# Properties predicted by machine learning

When MgCu4O3 [P2/c] is calculated with an ML model of an optimally tuned hybrid with spin-orbit coupling, the predicted energy gap is 1.86 eV.
We ran ML-r2SCAN with HSE06's shift on glassy Sc–Ge–As (84 at.% Sc, 9 at.% Ge and 7 at.% As) (remark: a learned potential made the glass; this method failed a lab check) and found that its predicted E_g (Tauc) is 2.65 eV.